Estimated by a model fitted to DFT

Task: estimate the ML-estimated r²SCAN+rVV10 result for NbIr(110) with a Ru5Si3(110) overlayer.
Answer: work of separation 5.74 J/m²

Task: estimate the ML-estimated r²SCAN+rVV10 result for R-3m RbTmO2(10-14) on Fm-3m Cs2TeCl6(110).
Answer: work of separation 0.4 J/m²

Task: estimate the ML-estimated r²SCAN+rVV10 result for ZnTe(110) with a Sb2Te3(0001) overlayer.
Answer: work of separation 0.19 J/m²

Q: What does ML-estimated r²SCAN+rVV10 give for P63/mmc Mg(10-10) on R-3m HgIn(01-12)?
A: The work of separation is 1.31 J/m².

Q: What does ML-estimated r²SCAN+rVV10 give for TeO3(0001) with a Mo(110) overlayer (remark: this method failed a lab check: work of separation)?
A: The work of separation is 5.9 J/m².

Q: What does ML-estimated r²SCAN+rVV10 give for InAs(110) with a TiAl(001) overlayer (remark: this method failed a lab check: work of separation)?
A: The work of separation is 2.79 J/m².

Task: estimate the ML-estimated r²SCAN+rVV10 result for KNdS2(0001) with a Sn(110) overlayer (remark: this method failed a lab check: work of separation).
Answer: work of separation 0.35 J/m²

Task: estimate the ML-estimated r²SCAN+rVV10 result for Ag(001)/rutile-type SiO2(110) (remark: this method failed a lab check: a work of adhesion's change between two substrates).
Answer: work of separation 0.76 J/m²